Surrogate-model predictions for possibly hypothetical materials (not simulated directly):

We ran ML-DFT-r2SCAN on the α-Ga2O3(0001)/IrSi interface and found that its interface energy is 0.73 J/m².
When trigonal BiGeSbO6 in P312 is calculated with ML-DFT-r2SCAN, the formation energy is -1.63 eV per atom.